Estimates, from a fitted model

# ML-estimated E_g [eV]; ML-estimated Young's modulus [GPa]; ML-estimated atomic volume [Å³/atom]; ML-estimated high-frequency dielectric constant; ML-estimated thermal conductivity [W m⁻¹ K⁻¹]
KCs2Sb: 1.17 16.2 44.2 6.5 0.53
NiTe0.01Se0.99 (P63/mmc, hexagonal): 0.13 87 15.63 16 8
Ga1.95Si0.05O3: 5.10 217 10.54 3.5 9
Pb0.76Sr0.24S: 1.29 72 26.4 11 1.0
Al0.84Ga0.16P: 2.47 124 20.4 7.6 24
NaZn0.96Cd0.04As: 1.15 57 21.0 9 2.0
Li2MnSe2: 2.78 53 20.2 5.2 2.5
Mn6Pr14Cu3O36: 1.44 166 12.46 5.5 2.1
VCsAs6O12: 2.04 38.8 16.62 3.6 1.7
Mn2.79Ge0.21O4: 2.35 142 10.70 5.2 3.7
La2CaSe3O10: 4.95 77 15.20 3.6 1.6
PdSeICl: 1.17 28.3 26.0 8 1.5
CsH2(AsO3)3: 4.78 55 13.98 2.8 2.0
NaSn1.61Fe0.39O4: 2.32 131 12.44 3.5 3.4
NaNdGa2.4In1.6Se8: 2.31 45.1 26.4 6.2 0.68
In0.68Ga0.32Sb: 0.27 62 32.3 15 6.0